compound  space group  theory  conduction-band effective mass [m0]
Mg₇Sn₂Sb₂  No. 227  ML-r²SCAN+rVV10  0.27
BeS₂O₇  No. 113  ML-r²SCAN  0.6
PrCrN₃  No. 15  ML-r²SCAN  2.6
TlSeCl  No. 14  ML-r²SCAN+rVV10  0.6